# Output of a DFT surrogate for possibly hypothetical materials (not first-principles results)

Calculations on F on the O site in vanadium(V) oxide [Cmcm] with ML-hybrid DFT (HSE06) (remark: further charges may be stable) yield a transition level above valence band (+1/0) of 2.41 eV. With ML-r²SCAN+rVV10, we obtain for P42/mnm MgSb2O6(001) on C2/m NbAs2(20-1) (remark: this method failed a lab check) a work of separation of 2.12 J/m². Calculations on W on the Sb site in indium antimonide [F-43m] with ML-r²SCAN with HSE06 band edges (remark: further charges may be stable) yield a transition level above valence band (0/-1) of 0.17 eV. Calculations on tetragonal Nb₃Si₂(110) covered by rhombohedral Ni₃S₂(10-11) with ML-r²SCAN+rVV10 (remark: this method failed a lab check) yield a work of separation of 3.23 J/m². Calculations on 81.7SiO₂–11.8B₂O₃–4.7Al₂O₃–1.8Na₂O glass (mol%) with ML-r²SCAN+rVV10 (remark: a learned potential made the glass) yield a Young's modulus of 56 GPa. With ML-r²SCAN+rVV10, we obtain for 57.7La₂O₃–27.6HfO₂–9.8MgO–4.9Al₂O₃ glass (mol%) (remark: a learned potential made the glass) a Young's modulus of 90 GPa. Calculations on P-3m1 Ta2C(0001) on Pnma Sb2Se3(100) with ML-r²SCAN+rVV10 (remark: this method failed a lab check) yield a work of separation of 2.96 J/m². With an ML model of a dielectric-dependent hybrid + SOC, we obtain for the junction between β-Al₀.₅In₀.₅GaO₃ and β-Al₁.₂₅Ga₀.₇₅O₃ on a (010) β-Al₀.₂₅Ga₁.₇₅O₃ substrate (remark: this method failed a lab check) a hole barrier from the first layer into the second of 0.31 eV. With ML-DFT (r2SCAN), we obtain for SrCuPdO(BO3)2 [R3] a formation energy of -1.89 eV per atom. With an ML model of a dielectric-dependent hybrid + SOC, we obtain for the junction between β-AlGaO₃ and β-Al₁.₅In₀.₅O₃ on a (010) β-Al₀.₇₅In₀.₅Ga₀.₇₅O₃ substrate (remark: this method failed a lab check) a hole barrier from the first layer into the second of 0.27 eV. With ML-DFT (r2SCAN), we obtain for a neutral vacant O site in Tl₈TiO₆ [R-3] (μ_O at the O-rich limit) a formation energy of 3.52 eV. With ML-DFT (r2SCAN), we obtain for amorphous Si71La29 oxynitride with 37% N (remark: a learned potential made the glass) a formation energy of -2.43 eV/atom.